Ta₃Sb/GaN(10-10) by ML-r2SCAN -> interface energy 1.14 J/m²
SrSi/BAs(001) by ML-r2SCAN -> interface energy -0.39 J/m²
Zn on InAs(110) by ML-r2SCAN -> interface energy 0.60 J/m²
ScB₁₂/AlAs(110) by ML-r2SCAN -> interface energy 1.75 J/m²
HfW₂/Si(110) by ML-r2SCAN -> interface energy 0.23 J/m²
CrB2 on Cd2SeTe(110) by ML-r2SCAN -> interface energy 1.81 J/m²
Ti on Ga2AsP(110) by ML-r2SCAN -> interface energy -1.35 J/m²
ScGe/InAlAs₂(110) by ML-r2SCAN -> interface energy 0.05 J/m²
Sc5Si3 on InAlP2(001) by ML-r2SCAN -> interface energy -0.62 J/m²
Hf₃Si₂/InGaP₂(001) by ML-r2SCAN -> interface energy 0.11 J/m²
PtAl₂/4H-SiC(0001) by ML-r2SCAN -> interface energy 1.92 J/m²
Zr₃In/AlN(0001) by ML-r2SCAN -> interface energy 1.08 J/m²
RhSn/InAlAs₂(110) by ML-r2SCAN -> interface energy 0.77 J/m²
Ti₃Sb/AlGaAs₂(001) by ML-r2SCAN -> interface energy 0.06 J/m²
TiRe/GaN(000-1) by ML-r2SCAN -> interface energy 1.23 J/m²
V₃B₂/AlP(001) by ML-r2SCAN -> interface energy 1.49 J/m²